* Pd5GaBi in P4/mmm, no. 123: ML-r²SCAN total DOS at the Fermi energy 0.206 per eV per atom
* CdPoO3 in R3m: ML-r²SCAN cohesive energy Ec 3.39 eV atom⁻¹
* Si3Ge2Se10 in Ibam, no. 72: ML-r2SCAN+rVV10 phonon band center 192 1/cm
* Zr8Nb7C4N11 in P4/mmm, no. 123: ML-r²SCAN min. plasma freq. 4.39 eV
* OGaTeS in I212121, no. 24, temperature: 300 K: ML-r²SCAN ω at 90% κph accumulation 144 1/cm
* MgHg2CdTe4 in I-42m, no. 121: ML-r2SCAN and r2SCAN+rVV10 normal-incidence reflectance below the band gap 0.248
* NaCoTaO4 in P21/c, no. 14: ML-r2SCAN+U hole effective mass along c 10.7 mₑ
* Mo3Al2GeSi3 in C2, no. 5: ML-r²SCAN second-order elastic constant C12 94 GPa
* PbUF6 in Fm-3m: ML-r2SCAN+U shifted to the HSE06 gap E_onset (direct absorption, α = 10/μm) 6.58 eV
* Co2Fe21B6 in Fm-3m, no. 225: ML-r²SCAN magnetization 2.053 T
* ThPu2O6 in P-3m1: ML-r²SCAN volume per atom 13.6 Å³ per atom
* ZrZnBi2 in P4/nmm, no. 129: ML-r2SCAN+rVV10 imaginary part of the interband dielectric function at 1.5 eV 28.2
* Zr6NiS2 in Pmmm, no. 47: ML-r²SCAN reflectivity (550 nm) 55.0 %
* Nd2Cu2ScO4Se2 in I4/mmm, no. 139: ML-r2SCAN+rVV10 Young modulus 121 GPa
* MgAl2C2 in P-3m1, no. 164: ML-r²SCAN specific heat at constant volume at 298 K 0.856 J/(g K)
* MnCr4CuTe8 in Fd-3m: ML-r²SCAN volume per atom 26.2 Å³ per atom